Ti8Ga4CSi3 in P-3m1
functional: ML-r2SCAN meta-GGA
plasma frequency: 2.88 eV

AsOF in No. 11, fluorine vacancy (V_F)
functional: ML-DD-RSH-CAM
remark: further charges may be stable
transition level above valence band (0/-1): 4.75 eV

Al(111) on Ti2N(111) (anti-rutile structure)
functional: ML-r2SCAN+rVV10
remark: this method failed a lab check
work of separation: 2.37 J/m²

ErMo2SbO9 in C2/c, at 300 K
functional: ML-r2SCAN meta-GGA
isotopically pure lattice thermal conductivity: 1.36 W/(m K)

SnBeAsP in I2$_1$2$_1$2$_1$, thulium incorporated on the tin sublattice, under the most favorable growth conditions for the defect
functional: ML-r2SCAN+rVV10 with HSE06 band edges
remark: further charges may be stable
formation energy with Fermi level in mid gap: 1.97 eV

LiHg2GaS4 in I-42m, (103) surface
functional: ML-r2SCAN+rVV10
ionization energy: 6.14 eV

K2ZnSiSe4 in No. 121
functional: ML-DD-r2SCANH with spin-orbit coupling
estimated band gap: 4.01 eV

YPtZn2 intermetallic in No. 63, (010) face
functional: ML-r2SCAN meta-GGA
work function: 3.07 eV

Sr4Bi2O (strontium bismuth oxide) in No. 139
functional: ML-r2SCAN+rVV10
mean electron effective mass: 0.230 m_e

amorphous 64.4SiO2·24.4HfO2·11.1La2O3
functional: ML-r2SCAN+rVV10
remark: a learned potential made the glass
Young's modulus: 79 GPa

ordered Cd2Si0.875Sn0.125S4 in No. 121
functional: ML-GW (G0W0 from r2SCAN)
estimated band gap: 3.19 eV

a-Ge6As15Sb4Se75
functional: ML-r2SCAN+rVV10
remark: a learned potential made the glass
Young's modulus: 13.8 GPa

Ba4OCl6 in P63mc
functional: ML-HSE06 hybrid DFT
electronic permittivity: 2.91

In3ScF7 in Cm
functional: ML-r2SCAN meta-GGA
remark: without LO-TO splitting
highest zone-center phonon frequency: 502 cm-1

a-SiO2/GdO_x/a-HfO2
functional: ML-r2SCAN meta-GGA
remark: a learned potential made the glass; this method failed a lab check; the HfO2 is largely crystalline
threshold shift: -0.446 V

LuAl2HO5 in No. 174
functional: ML-r2SCAN+rVV10
bulk modulus: 200 GPa

Ba5Ni8Pd5O20 (barium nickel palladium oxide) in No. 166
functional: ML-HSE06 hybrid DFT
formation energy: -1.47 eV/atom

C6H8N2 in P21/c
functional: ML-r2SCAN+rVV10
bulk modulus: 12.3 GPa

amorphous 31.6Ta2O5·39.5TiO2·28.9SiO2
functional: ML-r2SCAN meta-GGA
remark: a learned potential made the glass
formation energy: -2.88 eV/atom

monolayer PdSe2 on graphite
functional: ML-r2SCAN+rVV10
unrelaxed work of separation: 0.33 J/m²

Gd3Am3MgGa2Cl11 in No. 15
functional: ML-HSE06 hybrid DFT
estimated band gap: 0.77 eV

In24CoC7Te24 in No. 166
functional: ML-r2SCAN+rVV10
estimated band gap: 0.00 eV

Hf4C3 (hafnium carbide) in No. 15
functional: ML-DFT (PBEsol)
shear modulus: 140 GPa

double-layer NbCo2Te2
functional: ML-r2SCAN+rVV10
remark: this method failed a lab check
work of separation: 0.379 J/m²

SrCaAl4O8 in Imm2, (011) surface
functional: ML-r2SCAN meta-GGA
surface energy: 1.58 J/m2

a-Si85N15 (2.250 g/cm3)
functional: ML-r2SCAN+rVV10
remark: a learned potential made the glass
formation energy: 0.02 eV/atom

Pm-3m Ni3Si(110) on P63/mmc MoSe2(0001)
functional: ML-r2SCAN+rVV10
remark: this method failed a lab check
work of separation: 1.51 J/m²

CaAlF5 (calcium aluminum fluoride) in No. 15, carbon-on-aluminum substitution (C_Al)
functional: ML-r2SCAN with HSE06 band edges
remark: further charges may be stable
transition level above valence band (0/-1): 6.52 eV

Sc3Te2S2 in C2/m
functional: ML-r2SCAN meta-GGA
phonon-limited resistivity at 300 K: 43.3 μΩ cm

C16H14N2O4Zn in No. 2
functional: ML-r2SCAN+rVV10
hole mass: 10.1 m_e

cubic KBr(100)/orthorhombic LaOS(201)
functional: ML-r2SCAN+rVV10 with HSE06 band edges
valence offset (film less substrate): -2.57 eV

Zn3Tb4O9 (zinc terbium oxide) in No. 2, temperature: 300
functional: ML-r2SCAN meta-GGA
mean lattice thermal conductivity with one isotope of each element at 300 K by the Boltzmann equation in r2SCAN: 2.56 W/(m K)